Surrogate-model predictions for known or invented materials (not first-principles results)

| Compound | Symmetry | Method | Maximum shear piezoelectric coefficient d [pC/N] |
|---|---|---|---|
| AgZn$_{2}$InS$_{4}$ | I-42m | ML-r2SCAN | 7.4 |
| CaBeO$_{2}$ | I-42d | ML-r2SCAN | 37 |
| FeSi$_{4}$As$_{4}$ | P1 | ML-r2SCAN | 3.07 |
| ZrNb(PO4)3 | R3c | ML-r2SCAN | 2.16 |
| Na3Sn2Sb4As3Se16 | Cc | ML-r2SCAN+rVV10 and r2SCAN | 35 |
| KCaP$_{3}$O$_{9}$ | P-6c2 | ML-r2SCAN | 3.05 |
| silver selenogallate | P-4m2 | ML-r2SCAN+rVV10 and r2SCAN | 7.0 |
| Ag$_{2}$MoTe$_{4}$ | I-42m | ML-r2SCAN+rVV10 and r2SCAN | 11.3 |
| Gd$_{2}$TeO$_{6}$ | P2$_{1}$2$_{1}$2$_{1}$ | ML-r2SCAN and HSE06 | 5.3 |
| Lu$_{2}$SnO$_{4}$ | P2$_{1}$2$_{1}$2$_{1}$ | ML-r2SCAN and HSE06 | 12.0 |
| chromic anhydride | P2$_{1}$2$_{1}$2$_{1}$ | ML-r2SCAN | 13.2 |
| K$_{6}$HgSe$_{4}$ | P6$_{3}$mc | ML-r2SCAN+rVV10 and r2SCAN | 48 |
| Mg$_{4}$Al$_{3}$Si$_{3}$O$_{12}$Cl | P-43n | ML-r2SCAN | 5.9 |
| bismuth thiochloride | P6$_{3}$mc | ML-r2SCAN+rVV10 and r2SCAN | 20.0 |
| diiridium trisulfide | Imm2 | ML-r2SCAN+rVV10 and r2SCAN | 3.9 |
| Zn5Te4S | P3m1 | ML-r2SCAN | 2.68 |
| Cu$_{2}$InAlSe$_{3}$S | P1 | ML-r2SCAN | 4.1 |
| Zr$_{3}$Pd$_{4}$Bi$_{2}$Sb$_{2}$ | I-42m | ML-r2SCAN | 1.51 |
| Ca15Zn4BeO20 | P1 | ML-r2SCAN | 5.1 |
| Au$_{2}$O(TeO$_{3}$)$_{2}$ | Pba2 | ML-r2SCAN+rVV10 and r2SCAN | 18.9 |
| LaSiAlO5 | P31 | ML-r2SCAN | 7.3 |
| Ca$_{3}$VZn$_{2}$CuIrO$_{13}$ | P3m1 | ML-r2SCAN+U and HSE06 | 13.3 |
| BYO$_{3}$ | R3c | ML-r2SCAN | 12.0 |
| Y$_{4}$MnOS$_{6}$ | P6$_{3}$mc | ML-r2SCAN and HSE06 | 15.0 |
| Mg3Te2Se | Cc | ML-r2SCAN+rVV10 and r2SCAN | 8.2 |
| Ga$_{2}$MoTe$_{4}$ | I-42m | ML-r2SCAN+rVV10 and r2SCAN | 3.5 |
| lithium zinc orthosilicate | Pmn2$_{1}$ | ML-r2SCAN | 9.4 |
| cobalt gallate | I-4 | ML-r2SCAN and PBEsol+U | 7.2 |
| Ra$_{3}$SrP$_{2}$F$_{2}$ | Cm | ML-r2SCAN | 20.1 |
| Ca$_{4}$Al$_{6}$O$_{12}$S | I-43m | ML-r2SCAN | 13.0 |
| NbO(AsO$_{4}$) | Pna2$_{1}$ | ML-r2SCAN | 5.5 |
| Sr$_{2}$ZnGe$_{2}$OS$_{6}$ | P-42$_{1}$m | ML-r2SCAN | 7.2 |